Rough figures, taken from calculations and perturbed at random

## cubic C (Fd-3m), substitutional As paired with substitutional Mg
approximate hybrid DFT (HSE06) results
E_CBM - E(0/-): 1.89 eV

## α-quartz SiO2, Sn substitutional on Si paired with a Sn substitutional on Si
approximate hybrid DFT (HSE06) results
binding energy (positive if bound) for neutral pair from neutral constituents: 0.07 eV

## m-ZrO2, F interstitial paired with the H interstitial
approximate hybrid DFT (HSE06) results
remark: F_i–H_i can rearrange into a lower defect
E_CBM - E(0/2-): 0.8 eV

## tungstenite (WS2) (P63/mmc), N substitutional on S paired with a N substitutional on S
approximate hybrid DFT (HSE06) results
binding energy (positive if bound) for N(S)^× + N(S)^× ⇌ (N(S)–N(S))^×: 0.12 eV

## MgO (Fm-3m), N on O's site next to Na on Mg's site
approximate hybrid DFT (HSE06) results
binding energy (positive if bound) for N(O)′ + Na(Mg)′ ⇌ (N(O)–Na(Mg))′′: -0.62 eV

## A-type La2O3, Al substitutional on La paired with an O self-interstitial
approximate hybrid DFT (HSE06) results
binding energy (positive if bound) for Al(La)^• + O(i)^× ⇌ (Al(La)–O(i))^•: 0.1 eV

## monoclinic HfO2, In substitutional on Hf paired with a Sc substitutional on Hf
approximate hybrid DFT (HSE06) results
remark: the host may rearrange around In_Hf–Sc_Hf(+1)
E(+/0) - E_VBM: 0.28 eV

## SiC (F-43m), P migration by the interstitial mechanism, 3C, charge +3
approximate DFT (r2SCAN) results
remark: In r2SCAN a form with the displaced host atom further from the guest, or the host further rearranged, lies up to 0.5 eV below the lowest compact form
migration barrier in all three dimensions: 1.96 eV

## Cu, diffusion of the Pd(Cu)-V(Cu) complex
approximate DFT (r2SCAN) results
migration barrier in all three dimensions: 0.99 eV

## cubic Ta (Im-3m), migration of the F interstitial, bcc
approximate DFT (r2SCAN) results
migration barrier in all three dimensions: 0.24 eV

## β-Si3N4 (P63/m), Ge on Si's site next to P on Si's site
approximate hybrid DFT (HSE06) results
remark: Ge_Si–P_Si(-3) has rearranged away from the named sites; some electrons of Ge_Si–P_Si(-3) may be the host's own; Ge_Si–P_Si(-5) has rearranged away from the named sites; some electrons of Ge_Si–P_Si(-5) may be the host's own; Ge_Si–P_Si(-5) may not be converged
E(3-/5-) - E_VBM: 5.22 eV

## monoclinic InGaZnO4 (P2/m), F substitutional on O paired with a W substitutional on In, chemically ordered alloy
approximate hybrid DFT (HSE06) results
binding energy (positive if bound) for F(O)^• + W(In)^• ⇌ (F(O)–W(In))^••: -0.45 eV

## corundum (Al2O3), Ge substitutional on Al paired with a La substitutional on Al
approximate hybrid DFT (HSE06) results
E_CBM - E(+/-): 2.42 eV

## AlN, Ga substitutional on Al paired with a N self-interstitial
approximate hybrid DFT (HSE06) results
binding energy (positive if bound) for Ga(Al)^× + N(i)′ ⇌ (Ga(Al)–N(i))′: -0.04 eV

## cubic BAs (F-43m), vacancy of B next to interstitial H
approximate hybrid DFT (HSE06) results
E(-/2-) - E_VBM: 1.01 eV

## beta-Ga2O3 (C2/m), Hf on Ga's site next to Si on Ga's site
approximate hybrid DFT (HSE06) results
binding energy (positive if bound) for neutral pair from neutral constituents: 0.06 eV